Formula	Symmetry	System	Functional	Remark	Result
GeIr$_{3}$Sc$_{4}$Ta$_{2}$Te$_{5}$	Cmc2$_{1}$	-	ML-r2SCAN meta-GGA	-	phonon-limited resistivity at 300 K 120 μΩ cm
Fd-3m ZnGa2O4(110) on P-43m Cu3VS4(110)	-	-	ML-r2SCAN+rVV10 with HSE06 band edges	-	valence offset (film less substrate) -2.51 eV
Ni$_{3}$P$_{6}$Sb$_{3}$V$_{11}$	P4	(001) slab	ML-r2SCAN meta-GGA	-	work function 4.75 eV
As$_{5}$In$_{5}$Te$_{2}$Zn$_{2}$	P3m1	-	ML-HSE06 hybrid DFT	-	electronic permittivity 10.5
C$_{3}$N$_{3}$ThZr$_{5}$	P2$_{1}$/m	(100) slab	ML-r2SCAN meta-GGA	-	work function 2.17 eV
Bi$_{2}$La$_{4}$O$_{12}$W	Pbca	-	ML-r2SCAN meta-GGA	-	electronic permittivity by r2SCAN 4.87
Sr9Cu2Zn4O14	C2/m	Sr on Zn's site, in the growth that favours it most	ML-r2SCAN with HSE06 band edges	further charges may be stable	formation energy with Fermi level in mid gap 1.51 eV
GaSbSn	P2$_{1}$3	-	ML-r2SCAN meta-GGA	-	predicted band gap 0.00 eV